Rough figures, taken from calculations and perturbed at random

α-GaN, Ca on Ga's site next to S on N's site; approximate HSE06; binding energy (positive if they attract) (between neutral defects) 3.15 eV
GaP in F-43m, S migration by the vacancy mechanism, zinc-blende, on P's site, paired with a vacancy of P, charge +2; approximate r2SCAN (remark: The guest and the vacancy have formal charges of one sign, so they may repel, and be kept together only by the definition); migration enthalpy (in all three dimensions) 2.36 eV
MgO in Fm-3m, Ga-on-Mg substitution adjacent to substitutional Ga on the Mg site; approximate HSE06; location of ε(+2/0) above the valence band edge 4.98 eV
beta-Si3N4, single Ge atom replacing Si paired with the B-on-Si substitution at nearest-neighbour distance; approximate HSE06 (remark: some electrons of B_Si–Ge_Si(-3) may be the host's own); binding energy evaluated at the conduction band's bottom -0.6 eV
monoclinic HfO2, S atom occupying an O site beside Ba in place of one Hf atom; approximate HSE06; 0/-2 charge-state transition energy above the VBM 2.79 eV
bulk 2H-MoS2, F on S's site next to Re on Mo's site; approximate HSE06; +1/0 level relative to the VBM 0.64 eV
ZnS, interstitially diffusing Pt [0], zinc-blende; approximate HSE06; migration barrier (in all three dimensions) 1.33 eV
sinoite (Si2N2O), C_N-V_N pair; approximate HSE06 (remark: C_N–v_N(0) can rearrange into a lower defect; C_N–v_N can rearrange into a lower defect); energy of the 0/-1 transition above the valence band top 3.7 eV
SiGe, ordered as zinc blende (the real alloy is random), F_i interstitial beside a P_Si substitution; approximate HSE06 (remark: P_Si(+1) can rearrange into a lower defect; F_i can rearrange into a lower defect); complex binding energy, P_Si(+1) + F_i(-1) → P_Si–F_i(0) 0.35 eV
monoclinic ZrO2, Sr on Zr's site next to interstitial F; approximate HSE06 (remark: Sr_Zr–F_i can rearrange into a lower defect; F_i can rearrange into a lower defect); complex binding energy, Sr_Zr(-2) + F_i(-1) → Sr_Zr–F_i(-3) 0.02 eV
rutile (TiO2), magnesium substituting for titanium beside a Mg_Ti substitution; approximate HSE06 (remark: sensitive to the host's soft mode; Mg_Ti–Mg_Ti(-4) may not be converged); binding energy of the -4 complex 0.01 eV
h-BN in P63/mmc, Mg on B's site next to O on N's site; approximate HSE06; thermodynamic +1/0 level above the valence band 1.09 eV